Predictions of a model fitted to DFT for known or invented materials:

We ran ML-r2SCAN+U on Ba3NiIr2O9 (space group P-3m1, no. 164) and found that its D_calc is 8.4 g/cm3.